Values estimated by a neural network for known or invented materials:

crystal	symmetry	case	theory	remark	result
AgNi(NO$_{4}$)$_{2}$ (10$\bar{2}$) surface	P$\bar{1}$, No. 2	-	ML-DFT-r2SCAN	-	surface energy 0.20 J/m²
YP	P6$_{3}$/mmc, No. 194	-	ML-DFT-HSE06	-	estimated band gap 0.00 eV
Al0.25Ga0.75P/Al0.1875Ga0.8125P on GaAs(001)	-	-	ML-HSE06 + spin-orbit coupling	this method failed a lab check	electron barrier from the first layer into the second 0.01 eV
ordered Si$_{1.25}$Ge$_{3.75}$Te$_{0.5}$Se$_{1.5}$	P$\bar{1}$, No. 2	-	ML-r²SCAN+rVV10	-	bulk modulus 38.1 GPa
LaRhPN (100) surface	P4/nmm, No. 129	-	ML-DFT-r2SCAN	-	surface energy 1.37 J/m²
nickel containing dissolved zinc at 450 kelvin	-	-	ML-DFT-r2SCAN	-	free energy of segregation to grain boundaries -0.18 eV
CaGa$_{3}$Si$_{2}$	C2/m, No. 12	-	ML-DFT-r2SCAN	-	estimated band gap 0.00 eV
rhenium monosilicide in contact with AlGaN$_{2}$(000$\bar{1}$)	-	-	ML-DFT-r2SCAN	-	interface energy 1.25 J/m²
AgMg2InSe4	I-42m	-	ML-r²SCAN+rVV10	-	bulk modulus 52 GPa
Ca5Ni2P	I4/mcm	P and Ni on each other's sites, charge: 0	ML-r²SCAN+rVV10	-	energy to exchange two nearby atoms 1.06 eV
Mg$_{3}$In$_{9}$Si$_{4}$Ni$_{6}$ (0001) surface	P6$_{3}$/mmc, No. 194	-	ML-RPBE	-	adsorption energy of N by RPBE 0.53 eV
UB$_{2}$Ga$_{20}$	P6/mmm, No. 191	-	ML-DFT-r2SCAN	-	formation energy 0.05 eV per atom
I-42d CuInSe2(110) on Fd-3m Ca2Nb2O7(110)	-	-	ML-r²SCAN+rVV10	this method failed a lab check	work of separation 0.55 J/m²
titanium disilicide (111) (Fddd) contact to tetragonal germanium dioxide (100)	-	-	ML-r²SCAN+rVV10 with HSE06 band edges	this method failed a lab check	electron barrier -0.01 eV
amorphous 24.2Al$_{2}$O$_{3}$·35.3HfO$_{2}$·34ZrO$_{2}$·6.5Y$_{2}$O$_{3}$	-	-	ML-r²SCAN+rVV10	a learned potential made the glass	density 5.97 g/cm³
In$_{2}$Sc$_{4}$TaS$_{5}$	Cmcm, No. 63	-	ML-DFT-r2SCAN	-	formation energy -1.55 eV per atom
YIn2Ga4N7	P3	-	ML-DFT-r2SCAN	-	electronic permittivity 6.39
film of largely disordered AlIr on amorphous zirconia	-	-	ML-DFT-r2SCAN	a learned potential made the glass; this method failed a lab check	effective work function 4.07 eV
Sr2LaWS6	P2/c	-	ML-PBEsol+U	-	static dielectric constant 25.2
film of IrCr on amorphous hafnium oxide	-	-	ML-DFT-r2SCAN	a learned potential made the glass; this method failed a lab check	effective work function 4.35 eV
hexagonal barium nickelate (10$\bar{1}$0) on top of monoclinic strontium metasilicate (10$\bar{1}$)	-	-	ML-r²SCAN+rVV10	this method failed a lab check	work of separation 0.68 J/m²
K$_{2}$Ni(NO$_{3}$)$_{4}$	P$\bar{1}$, No. 2	-	ML-DFT-HSE06	-	estimated band gap 4.94 eV
Se	R$\bar{3}$m, No. 166	Ni as a dilute alloying solute	ML-r²SCAN+rVV10	-	heat of solution from its element -0.49 eV
BaNb$_{2}$O$_{3}$(PO$_{4}$)$_{2}$	R$\bar{3}$c, No. 167	-	ML-DFT-r2SCAN	-	electronic permittivity 3.71
a-Ta0.52Si0.31La0.17O1.81N0.25	-	-	ML-DFT-HSE06	a learned potential made the glass	estimated gap with tail states 4.16 eV
amorphous SiO2/HfO2 with an oxide layer of 50% C and 50% Ta	-	-	ML-DFT-r2SCAN	a learned potential made the glass; this method failed a lab check; the HfO2 is largely crystalline	threshold shift -0.405 V
Au2Al3O6	P-62m	Al and Au on each other's sites, charge: 0	ML-DFT-r2SCAN	-	energy to exchange two nearby atoms 4.38 eV
Na$_{2}$IrAuLa	P4/mmm, No. 123	-	ML-DFT-r2SCAN	-	shear modulus 20.3 GPa
Tl$_{3}$AsO$_{3}$	R3m, No. 160	neutral missing O atom, oxygen chemical potential at its upper limit	ML-DFT-r2SCAN	-	formation energy 2.68 eV
GaSb	F$\bar{4}$3m, No. 216	substitutional Si impurity at the Ga site, in the growth regime where the defect forms most readily	ML-r²SCAN+rVV10 with HSE06 band edges	further charges may be stable	formation energy with Fermi level in mid gap 0.77 eV
Tl$_{6}$In$_{4}$Si$_{5}$S$_{5}$	I2$_{1}$2$_{1}$2$_{1}$, No. 24	-	ML-HSE06 + spin-orbit coupling	-	hole mass 0.46 m_e
amorphous 57.5In$_{2}$O$_{3}$·28.3GeO$_{2}$·14.2WO$_{3}$	-	-	ML-DFT-r2SCAN	a learned potential made the glass	static dielectric constant 15.2